amorphous Co59Y41 oxide | ML-r2SCAN+rVV10 (remark: a learned potential made the glass) | modulus of elasticity in tension 105 GPa
Ca2O8Ti3 (No. 12), Co(Ti) defect | ML-r2SCAN with HSE06 band edges (remark: further charges may be stable) | acceptor ionization energy (0/-) 2.10 eV
PdRh2Y3 (No. 123) | ML-r²SCAN | estimated bandgap 0.00 eV
lithium palladium oxide (Li2PdO2) (Immm), Tm incorporated on the Pd sublattice, under the most favorable growth conditions for the defect | ML-r2SCAN with HSE06 band edges (remark: further charges may be stable) | E_form (EF at midgap) 2.17 eV